crystal	symmetry	theory	result
Au2VPt3Si4	P-4m2	ML-r2SCAN	ΔHf (incl. SOC) -0.46 eV/atom
monoclinic ordered Sn0.25Si0.75Se	Pm, no. 6	ML-HSE06	estimated smallest direct band-gap energy Eg,dir 1.52 eV
tetragonal Mg2TiZnC	P4/mmm, no. 123	ML-r2SCAN	L* 75.6
cubic TaCo4Ir	F-43m, no. 216	ML-r2SCAN	C11 369 GPa
rhombohedral Ti2HfN	R-3m, no. 166	ML-r2SCAN	visible transmittance T_vis at a film thickness of 10 nm 23.6 %
tetragonal Mn2Pd	I4/mmm, no. 139	ML-r2SCAN	atomic volume 14.8 Å³/atom
monoclinic Ag2Ga2O3S	C2, no. 5	ML-GW (G₀W₀@r2SCAN)	estimated Eg^dir (with SOC) 2.21 eV
cubic Sr6GeO8	Fm-3m, no. 225	ML-r2SCAN	electron polaron binding energy 130 meV